Estimated by a model fitted to DFT

According to surrogate r2SCAN+rVV10, Pnma NiSi(001) on Fm-3m Cu(100) has an interface separation energy of 3.17 J/m².
At the surrogate r2SCAN+rVV10 level, A15 Nb3Te(111) deposited on trigonal IrGe4(0001) shows an interface separation energy of 3.7 J/m².
According to surrogate r2SCAN+rVV10, cubic ScSb(100) deposited on tetragonal SnO2(110) (remark: this method failed a lab check: work of separation) has an interface separation energy of 1.13 J/m².
According to surrogate r2SCAN+rVV10, Fm-3m ThSe(100) on P41212 Ti5Si4(001) has an interface separation energy of 2.04 J/m².
At the surrogate r2SCAN+rVV10 level, Fm-3m Cu(100) on Fdd2 Y3Ge5(010) shows an interface separation energy of 2.2 J/m².
According to surrogate r2SCAN+rVV10, tetragonal Mo3B2(201) deposited on monoclinic CuAl(11-2) has an interface separation energy of 4.02 J/m².
At the surrogate r2SCAN+rVV10 level, cubic Nb3Sn(100) deposited on cubic DyH2(110) shows an interface separation energy of 2.33 J/m².
At the surrogate r2SCAN+rVV10 level, cubic LaRh2(111) deposited on tetragonal FePd(101) shows an interface separation energy of 2.87 J/m².
According to surrogate r2SCAN+rVV10, Fd-3m LaMg2(100) on Cmce KO(110) (remark: this method failed a lab check: work of separation) has an interface separation energy of 1.55 J/m².
According to surrogate r2SCAN+rVV10, fcc Rh(100) deposited on tetragonal CrO2(110) has an interface separation energy of 2.31 J/m².
According to surrogate r2SCAN+rVV10, Cmcm LaRh(001) on Pnnm FeSe2(010) (remark: this method failed a lab check: work of separation) has an interface separation energy of 2.16 J/m².
According to surrogate r2SCAN+rVV10, Pm-3m Sr3BiN(110) on Pnma CaTiO3(100) has an interface separation energy of 0.94 J/m².
At the surrogate r2SCAN+rVV10 level, Pnma Cr3C2(100) on Pm-3m ErMg(100) shows an interface separation energy of 3.71 J/m².
At the surrogate r2SCAN+rVV10 level, Fd-3m HfW2(111) on P-3m1 MgO2H2(0001) (remark: this method failed a lab check: work of separation) shows an interface separation energy of 1.45 J/m².
At the surrogate r2SCAN+rVV10 level, rhombohedral LaCuO3(01-12) deposited on cubic Si(100) (remark: this method failed a lab check: work of separation) shows an interface separation energy of 5.94 J/m².
At the surrogate r2SCAN+rVV10 level, tetragonal Co2B(101) deposited on tetragonal Fe2B(101) shows an interface separation energy of 4.54 J/m².